crystal  space group  method  H adsorption energy (HSE06) [eV]
HfYAs (010)  Pnma  an ML model of the study of adsorption in HSE06 (starting from r2SCAN's structures)  -1.33